These calculated values have been blurred a little, so none is exact

We ran approximate HSE06 on the nearest-neighbour pair of Ca occupying one Hf site and a single Ca atom replacing Hf in monoclinic HfO2 (remark: the host may rearrange around Ca_Hf–Ca_Hf(0); the host may rearrange around Ca_Hf(0)) and found that its binding energy (positive if they attract) (Ca_Hf(0) + Ca_Hf(0) → Ca_Hf–Ca_Hf(0)) is 0.42 eV. When the O_N-Zr_Al complex in wurtzite AlN is calculated with approximate HSE06, the binding energy of the pair in charge state 0 is 0.93 eV.